Crystal	Symmetry	Theory	Result
monoclinic La4LiTeSe2	P2/m	ML-r²SCAN+rVV10	net moment 0.001 μB per atom
orthorhombic Y3Mg2ZnAu2In	Amm2	ML-r2SCAN meta-GGA	least unscreened plasma energy over polarisations 2.64 eV